Neural-network predictions for known or invented materials

Q: What does ML-r2SCAN give for Sr6CaZrGa11 [P-1, triclinic]?
A: The ε″ (interband, 1 eV) is 28.8.

Q: What does ML-r2SCAN give for K2Sc3Ag2Sb3Pt5 [P213, cubic]?
A: The ε″ (interband, 1 eV) is 22.1.

Q: What does ML-r2SCAN give for ScHgGa [Cc, monoclinic]?
A: The ε″ (interband, 1 eV) is 33.1.

Task: estimate the ML-r2SCAN result for CaCdSnPt [P-4m2].
Answer: ε″ (interband, 1 eV) 25.7

Q: What does ML-r2SCAN give for ZrCuAl [P-6m2, hexagonal]?
A: The ε″ (interband, 1 eV) is 25.3.

Q: What does ML-r2SCAN give for Gd2Co2Zn [Immm, orthorhombic]?
A: The ε″ (interband, 1 eV) is 33.7.

Q: What does ML-r2SCAN give for Zr3Cu2B4 [C2/m, monoclinic]?
A: The ε″ (interband, 1 eV) is 23.9.

Task: estimate the ML-r2SCAN result for Mg2Ga12CoIr7 [P4/nmm, tetragonal].
Answer: ε″ (interband, 1 eV) 24.5

Q: What does ML-r2SCAN give for NiCu3Zn [C2/m, monoclinic]?
A: The ε″ (interband, 1 eV) is 23.2.

Q: What does ML-r2SCAN give for La3Ru2Si4 [P-4, tetragonal]?
A: The ε″ (interband, 1 eV) is 25.7.

Q: What does ML-r2SCAN give for Sr3Zn2Ga9 [Immm, orthorhombic]?
A: The ε″ (interband, 1 eV) is 39.0.

Task: estimate the ML-r2SCAN result for TaCrCo [P4/nmm, tetragonal].
Answer: ε″ (interband, 1 eV) 37.8

Task: estimate the ML-r2SCAN result for Sr2Pt4InGe3 [P-4m2, tetragonal].
Answer: ε″ (interband, 1 eV) 32.7

Q: What does ML-r2SCAN give for CaAu4Ge2 [Cmmm, orthorhombic]?
A: The ε″ (interband, 1 eV) is 22.5.

Q: What does ML-r2SCAN give for Eu5Ga5As [P-6m2, hexagonal]?
A: The ε″ (interband, 1 eV) is 24.9.

Q: What does ML-r2SCAN give for La3Mg2Cu20SiAu2 [Cmcm, orthorhombic]?
A: The ε″ (interband, 1 eV) is 46.7.

Task: estimate the ML-r2SCAN result for SnCoAlIn [F-43m, cubic].
Answer: ε″ (interband, 1 eV) 27.0

Q: What does ML-r2SCAN give for La3Zr2Zn3 [Immm, orthorhombic]?
A: The ε″ (interband, 1 eV) is 38.9.

Task: estimate the ML-r2SCAN result for Sr3Mg3Si [Fm-3m, cubic].
Answer: ε″ (interband, 1 eV) 27.9

Task: estimate the ML-r2SCAN result for Ba2Mg3Bi3 [P63/mcm, hexagonal].
Answer: ε″ (interband, 1 eV) 3.45

Task: estimate the ML-r2SCAN result for Ta4Mo [I4/mmm, tetragonal].
Answer: ε″ (interband, 1 eV) 19.7

Q: What does ML-r2SCAN give for SrCaCu2Ge2 [P-3m1, trigonal]?
A: The ε″ (interband, 1 eV) is 13.4.

Task: estimate the ML-r2SCAN result for BaPd4Mg [C2/m].
Answer: ε″ (interband, 1 eV) 23.2

Q: What does ML-r2SCAN give for Y7Au2 [P-62m, hexagonal]?
A: The ε″ (interband, 1 eV) is 31.9.

Task: estimate the ML-r2SCAN result for Hf2ZrGe [P63/mcm, hexagonal].
Answer: ε″ (interband, 1 eV) 33.6

Task: estimate the ML-r2SCAN result for Hf2V2Ni [I4/mmm, tetragonal].
Answer: ε″ (interband, 1 eV) 42.6

Task: estimate the ML-r2SCAN result for CaAu6Sn4 [P-6].
Answer: ε″ (interband, 1 eV) 61

Task: estimate the ML-r2SCAN result for Sc4PdCu2In [R-3m, rhombohedral].
Answer: ε″ (interband, 1 eV) 16.2

Q: What does ML-r2SCAN give for BaPd2Ni9 [I41/amd, tetragonal]?
A: The ε″ (interband, 1 eV) is 44.1.

Task: estimate the ML-r2SCAN result for TeCoIr2 [Pmmn, orthorhombic].
Answer: ε″ (interband, 1 eV) 34.3

Task: estimate the ML-r2SCAN result for CrRh3Se4 [P-43m].
Answer: ε″ (interband, 1 eV) 18.8

Q: What does ML-r2SCAN give for MnCoCu8Ni6 [P31m]?
A: The ε″ (interband, 1 eV) is 32.0.